Q: What does ML-HSE06 give for a niobium-on-titanium substitution (Nb_Ti) in CaTi2O5 (Pnma) (remark: further charges may be stable)?
A: The acceptor ionization energy (0/-1) is 4.71 eV.

Task: estimate the ML-r²SCAN+rVV10 with HSE06 band edges result for a nickel-on-tin substitution (Ni_Sn) in MgSnAs2 (I-42d) (remark: further charges may be stable).
Answer: acceptor ionization energy (0/-1) 0.53 eV

Task: estimate the ML-HSE06 result for Sc on K's site in CHKN4O (C2) (remark: further charges may be stable).
Answer: acceptor ionization energy (0/-1) 4.57 eV

Q: What does ML-HSE06 give for O vacancy in Sr2TiO4 (P21/c) (remark: further charges may be stable)?
A: The acceptor ionization energy (0/-1) is 5.43 eV.